Calculated results with some random noise added

crystal & space group & system & theory & remark & result \\
\hline
monoclinic HfO2 & P21/c & complex of Ca replacing a Hf atom and substitutional Ti on the Hf sublattice & approximate HSE06 & the host may rearrange around Ca_Hf–Ti_Hf(+2); the host may rearrange around Ca_Hf–Ti_Hf(+1) & distance of the +2/+1 level below the conduction band 5.34 eV \\
InGaZnO4 & P2/m & V_Zn-V_Zn pair, an ordered alloy & approximate HSE06 & v_Zn–v_Zn can rearrange into a lower defect; the host may rearrange around v_Zn(+1); a lower state of v_Zn(+1) may be missing & stabilization energy of the pair in v_Zn(-2) + v_Zn(+1) → v_Zn–v_Zn(-1) 1.62 eV \\